These calculated values have been blurred a little, so none is exact

## GeO2 [P42/mnm], interstitial sulfur diffusion, rutile, charge 0
approximate r2SCAN results
kinetic barrier to long-range diffusion (along [0 0 1]): 1.21 eV